Neither calculated nor measured, every value below is a machine-learned model's estimate of what the named method would find. Some random noise has been added.

Turning to a Cl–Si defect pair (ClO–SiSn) in α-tin monoxide (P4/nmm, tetragonal), the ML-estimated HSE06 hybrid DFT binding energy of the complex (neutral defects, energy cost of separating the pair) amounts to 0.8 eV.
As for one sodium atom adsorbed on the sheet next to the S monovacancy in monolayer MoS2 (remark: all defects neutral), the binding energy with ML-estimated HSE06 hybrid DFT comes out at 1.8 eV.
Going by ML-estimated HSE06 hybrid DFT, the binding energy Eb (positive if bound) for neutral defects for the (Hf_In + As_In) complex in bixbyite In2O3 (Ia-3) should be about 0.2 eV.
For interstitial Pd next to interstitial Ru in HfSiO4 (I41/amd), ML-estimated HSE06 hybrid DFT gives the E_bind (neutral defects, positive = bound) as 1.4 eV.
The table lists the ML-estimated HSE06 hybrid DFT pair binding energy (energy released on pairing) for neutral pair from neutral constituents for a complex of substitutional Sb on the B site and substitutional Li on the B site in h-boron nitride as about 5.12 eV.
When the complex formed by interstitial gold and a missing hafnium atom in monoclinic HfO₂ (P2₁/c) is treated with ML-estimated HSE06 hybrid DFT, the pair binding energy for neutral defects (> 0 is attractive) is about 6.9 eV.
Our ML-estimated HSE06 hybrid DFT estimate of the binding energy (positive if they attract) (between neutral defects) for a pair made of Ta on the Ti site and interstitial Hf in rutile titanium dioxide (No. 136) is -1.2 eV.
The entry for the Mn-Si pair (Mn$_{\mathrm{i}}$–Si$_{\mathrm{O}}$) in anatase O$_{2}$Ti (I4$_{1}$/amd) records the ML-estimated HSE06 hybrid DFT binding energy E$_{b}$ (positive = bound) for neutral pair from neutral constituents as 0.95 eV.
